Estimates for ideal, clean interfaces

{"formula": "Pm-3n Nb3Pt (111)/Pnma InSbS3 (001) junction", "xc": "ML-predicted r²SCAN+rVV10", "remark": "this method failed a lab check: work of separation", "work of separation (WoS) [J m-2]": 3.21}